Estimated by a model fitted to DFT

Formula	Method	Remark	Ideal work of separation (W_sep) [J m⁻²]
bcc W(110)/Pb(111) interface	ML-estimated r2SCAN+rVV10	-	2.51
Ta4AlC3(0001)/BaTe(100) interface	ML-estimated r2SCAN+rVV10	this method failed a lab check: work of separation	1.26
ErMg(110)/VN(100) interface	ML-estimated r2SCAN+rVV10	-	2.51
Sr4P2O(110)/AlSb(110) interface	ML-estimated r2SCAN+rVV10	-	0.87